Estimated by a model fitted to DFT

## Sr2Si(010)/ZrS2(0001) interface
ML-estimated r²SCAN+rVV10 results
work of separation: 1.23 J/m²

## Ir2Si(100)/HoS(100) interface
ML-estimated r²SCAN+rVV10 results
work of separation: 2.95 J/m²

## P2/c YTaO4(001) on P21/m ZrS3(001)
ML-estimated r²SCAN+rVV10 results
work of separation: 0.28 J/m²

## Ir(001) on top of ZnF2(110)
ML-estimated r²SCAN+rVV10 results
remark: this method failed a lab check: a work of adhesion's change between two substrates
work of separation: 0.8 J/m²

## ScPdSb(110)/InGaP2(100) [zincblende (110)] interface
ML-estimated r²SCAN+rVV10 results
work of separation: 1.37 J/m²

## In2S3(001)/Gd3NbO7(010) interface
ML-estimated r²SCAN+rVV10 results
work of separation: 0.85 J/m²

## Pm-3m LaPd3(111) on P63/mmc MgMoN2(10-10)
ML-estimated r²SCAN+rVV10 results
remark: this method failed a lab check: work of separation
work of separation: 1.87 J/m²

## GdAlO3(100)/CaTiO3(001) interface
ML-estimated r²SCAN+rVV10 results
work of separation: 3 J/m²